According to ML-DFT (r2SCAN), cubic AlCa$_{2}$La$_{2}$PdZn$_{2}$ (#216) has a bare plasma frequency ω$_{pl}$ of 3.5 eV.

At the ML-DFT (r2SCAN) level, orthorhombic AlCaMgPd (#36) shows a bare plasma frequency ω$_{pl}$ of 4.5 eV.

At the ML-DFT (r2SCAN) level, Ca7Ir3 (Pnma) shows a bare plasma frequency ω$_{pl}$ of 2.0 eV.

At the ML-DFT (r2SCAN) level, NbCo4Na (F-43m) shows a bare plasma frequency ω$_{pl}$ of 3.3 eV.